Formula & Symmetry & Functional & Net magnetic moment [μB/atom] \\
\hline
NiBi$_{5}$Au$_{3}$O$_{17}$ & Pn-3, no. 201 & ML-r²SCAN & 0.001 \\